Estimated by a model fitted to DFT

Compound, Method, Remark, Work of separation [J/m²]
Pnma CoB(110) on P6_3/mmc Re(0001), surrogate r²SCAN+rVV10, -, 5
P4/mmm NbIr(100) on Fm-3m BaSe(100), surrogate r²SCAN+rVV10, this method failed a lab check: work of separation, 1.5
Cmc2_1 Sr2Nb2O7(010) on Fm-3m LuN(100), surrogate r²SCAN+rVV10, -, 1
Fd-3m NdMg2(111) on Pnma MoGe2(001), surrogate r²SCAN+rVV10, -, 2.8
P63/mmc WB2(0001) on R-3m Sr2NI(0001), surrogate r²SCAN+rVV10, this method failed a lab check: work of separation, 0.6
Pm-3m Ca3SnO(110) on I222 Ag2BaSnS4(001), surrogate r²SCAN+rVV10, -, 1.1
P-4m2 InGaAs2(001) [zincblende (100)] on I-42m Cu2ZnGeSe4(001), surrogate r²SCAN+rVV10, -, 1
P6_422 TaSi2(0001) on R-3c Al2O3(0001), surrogate r²SCAN+rVV10, this method failed a lab check: work of separation, 1.7
Fm-3m Ag(111) on R-3m KBiS2(11-20), surrogate r²SCAN+rVV10, this method failed a lab check: work of separation, 0.7
Im-3m Mo(110) on P6_3/mcm Hf5Si3(10-10), surrogate r²SCAN+rVV10, -, 5.3
R-3m Pt2Te3(0001) on C2/c ZnSiO3(100), surrogate r²SCAN+rVV10, this method failed a lab check: work of separation, 0.5
Pbam Ru5Si3(110) on Fm-3m SrCl2(110), surrogate r²SCAN+rVV10, this method failed a lab check: work of separation, 0.8